Machine-learning estimates for real and hypothetical materials:

At the ML-r²SCAN+rVV10 level, the cobalt disilicide (110)/1L-Bi<sub>2</sub>Se<sub>3</sub> contact shows a work of adhesion W<sub>adh</sub> for rigid separation of 1.50 J/m².
At the ML-r²SCAN+rVV10 level, the PdBi<sub>2</sub>/1L-SnSe contact shows a work of adhesion W<sub>adh</sub> for rigid separation of 0.46 J/m².
According to ML-r²SCAN+rVV10, monolayer ZrSe2 on ZrTe2 has a work of adhesion W<sub>adh</sub> for rigid separation of 0.25 J/m².
According to ML-r²SCAN+rVV10, monolayer SnO on RuO2(110) has a work of adhesion W<sub>adh</sub> for rigid separation of 1.58 J/m².
At the ML-r²SCAN+rVV10 level, the niobium diselenide/1L-HfS<sub>2</sub> contact shows a work of adhesion W<sub>adh</sub> for rigid separation of 0.26 J/m².
According to ML-r²SCAN+rVV10, monolayer ZrNCl on Pt3Sn(111) has a work of adhesion W<sub>adh</sub> for rigid separation of 0.32 J/m².
According to ML-r²SCAN+rVV10, the antimony(01-12)/1L-MoSSe (Se side down) contact has a work of adhesion W<sub>adh</sub> for rigid separation of 0.36 J/m².
According to ML-r²SCAN+rVV10, monolayer α-In2Se3 (octahedral In down) on Ni(111) has a work of adhesion W<sub>adh</sub> for rigid separation of 1.91 J/m².
According to ML-r²SCAN+rVV10, monolayer ZrS2 on ZrSiTe has a work of adhesion W<sub>adh</sub> for rigid separation of 0.26 J/m².
At the ML-r²SCAN+rVV10 level, the yttrium(0001)/1L-HfS<sub>2</sub> contact shows a work of adhesion W<sub>adh</sub> for rigid separation of 2.62 J/m².
At the ML-r²SCAN+rVV10 level, the nickel ditelluride/1L-MoSSe (S side down) contact shows a work of adhesion W<sub>adh</sub> for rigid separation of 0.30 J/m².
According to ML-r²SCAN+rVV10, monolayer PdSe2 on NbN(100) has a work of adhesion W<sub>adh</sub> for rigid separation of 2.61 J/m².
According to ML-r²SCAN+rVV10, the Ta<sub>2</sub>Se/1L-BiOCl contact has a work of adhesion W<sub>adh</sub> for rigid separation of 0.26 J/m².
At the ML-r²SCAN+rVV10 level, monolayer InSe on NbN(100) shows a work of adhesion W<sub>adh</sub> for rigid separation of 1.52 J/m².
At the ML-r²SCAN+rVV10 level, the zirconium silicon sulfide/1L-Bi<sub>2</sub>Te<sub>3</sub> contact shows a work of adhesion W<sub>adh</sub> for rigid separation of 0.31 J/m².
According to ML-r²SCAN+rVV10, the iridium ditelluride/1L-h-BN contact has a work of adhesion W<sub>adh</sub> for rigid separation of 0.25 J/m².